Estimates for ideal, clean interfaces

* orthorhombic AlGaN<sub>2</sub>(010) [wurtzite (10-10)]/hexagonal Na<sub>3</sub>Sb(0001): surrogate r2SCAN+rVV10 interface separation energy 0.93 J/m2
* orthorhombic NiSi(011)/body-centered cubic Nb(100): surrogate r2SCAN+rVV10 interface separation energy 4.35 J/m2
* tetragonal Ni<sub>2</sub>B(101)/hexagonal NbSi<sub>2</sub>(10-10): surrogate r2SCAN+rVV10 interface separation energy 4.7 J/m2
* hexagonal K<sub>3</sub>P(10-10)/orthorhombic Ge<sub>2</sub>ON<sub>2</sub>(100): surrogate r2SCAN+rVV10 interface separation energy 2.1 J/m2
* TiSi<sub>2</sub>(001) (Cmcm)/monoclinic ScNbO<sub>4</sub>(11-1): surrogate r2SCAN+rVV10 (remark: this method failed a lab check: work of separation) interface separation energy 1.17 J/m2
* hexagonal Ru(0001)/cubic TiRu(110): surrogate r2SCAN+rVV10 interface separation energy 5.15 J/m2
* Cmcm ZrGe2(010) on I-43d Y2C3(100): surrogate r2SCAN+rVV10 interface separation energy 2.42 J/m2
* orthorhombic Ba<sub>2</sub>In<sub>2</sub>O<sub>5</sub>(100)/hexagonal SrIn<sub>2</sub>P<sub>2</sub>(10-10): surrogate r2SCAN+rVV10 interface separation energy 1 J/m2
* orthorhombic Sc<sub>2</sub>S<sub>3</sub>(001)/orthorhombic TlF(100): surrogate r2SCAN+rVV10 interface separation energy 0.34 J/m2
* cubic VH<sub>2</sub>(111)/orthorhombic BaCl<sub>2</sub>(001): surrogate r2SCAN+rVV10 (remark: this method failed a lab check: work of separation) interface separation energy 0.35 J/m2
* NiAl(110) in contact with Li<sub>2</sub>SiO<sub>3</sub>(100): surrogate r2SCAN+rVV10 (remark: this method failed a lab check: a work of adhesion's change between two substrates) work of interfacial separation per unit area 0.55 J/m2
* bcc Cs(100)/rhombohedral Ti<sub>2</sub>O<sub>3</sub>(0001): surrogate r2SCAN+rVV10 interface separation energy 0.92 J/m2
* tetragonal Mo<sub>2</sub>B(211)/tetragonal Sr<sub>2</sub>Nb<sub>5</sub>O<sub>9</sub>(001): surrogate r2SCAN+rVV10 interface separation energy 2.05 J/m2
* Y(0001) in contact with N-terminated tungsten carbide-type TaN(10−12): surrogate r2SCAN+rVV10 (remark: this method has passed no lab check, and failed one on pairs that react) work of interfacial separation per unit area 3.93 J/m2
* body-centered cubic Nb(110)/cubic Cu<sub>3</sub>TaSe<sub>4</sub>(110): surrogate r2SCAN+rVV10 (remark: this method failed a lab check: work of separation) interface separation energy 1.74 J/m2
* tetragonal Ir<sub>3</sub>Si(110)/TiO<sub>2</sub>(101) (I4<sub>1</sub>/amd): surrogate r2SCAN+rVV10 (remark: this method failed a lab check: work of separation) interface separation energy 1.57 J/m2
* cubic NiAl(110)/orthorhombic SrSn(111): surrogate r2SCAN+rVV10 interface separation energy 1.55 J/m2
* tetragonal PaAs<sub>2</sub>(001)/cubic Laves phase MgCu<sub>2</sub>(100): surrogate r2SCAN+rVV10 interface separation energy 1.77 J/m2
* C49 HfGe<sub>2</sub>(010)/tetragonal WSi<sub>2</sub>(110): surrogate r2SCAN+rVV10 interface separation energy 3.32 J/m2
* face-centered cubic Pb(100)/monoclinic LaNbO<sub>4</sub>(110): surrogate r2SCAN+rVV10 (remark: this method failed a lab check: work of separation) interface separation energy 0.49 J/m2
* R-3m CuAlO2(11-20) on Fm-3m CaTe(100): surrogate r2SCAN+rVV10 interface separation energy 1.08 J/m2
* F-43m CdS(110) on Imma Zn2SnO4(001) [spinel (100)]: surrogate r2SCAN+rVV10 interface separation energy 1.15 J/m2
* Pm-3m ZrRu(100) on Pa-3 RuTe2(100): surrogate r2SCAN+rVV10 (remark: this method failed a lab check: work of separation) interface separation energy 2.88 J/m2
* body-centered cubic Nb(110)/monoclinic NbSb<sub>2</sub>(10-1): surrogate r2SCAN+rVV10 interface separation energy 2.5 J/m2